Surrogate-model predictions

Formula; Theory; Remark; Work of separation [J/m²]
Pnma HfSi(110) on I41/a CaZnF4(001); estimated r2SCAN+rVV10; this method failed a lab check: work of separation; 1.3
tetragonal AgInS2(110) covered by trigonal HfTe2(0001); estimated r2SCAN+rVV10; this method failed a lab check: work of separation; 0.2
cubic MgPd(111) covered by trigonal Ti3O(0001); estimated r2SCAN+rVV10; -; 3.7
tetragonal ZrS(001) covered by hexagonal LaCu2(10-10); estimated r2SCAN+rVV10; -; 1.3
monoclinic HfS3(001) covered by cubic Mg2Ge(110); estimated r2SCAN+rVV10; -; 0.7
hexagonal NbB2(0001) covered by hexagonal Tm(0001); estimated r2SCAN+rVV10; -; 4.6
hexagonal TaSi2(10-10) covered by cubic HfN(100); estimated r2SCAN+rVV10; -; 2.8
tetragonal BaSrTi2O6(110) [perovskite (100)] covered by cubic Li(110); estimated r2SCAN+rVV10; this method failed a lab check: work of separation; 1.8
trigonal AgScSe2(10-10) covered by cubic NbIr3(100); estimated r2SCAN+rVV10; this method failed a lab check: work of separation; 2.6
tetragonal SnF4(001) covered by monoclinic Co2Al9(001); estimated r2SCAN+rVV10; this method failed a lab check: work of separation; 1.7
Ir(111) on WO3(010) (monoclinic tungsten trioxide structure); estimated r2SCAN+rVV10; this method failed a lab check: a work of adhesion's change between two substrates; 0.6
orthorhombic Ca3SiO(001) covered by cubic LiZnN(110); estimated r2SCAN+rVV10; -; 1.2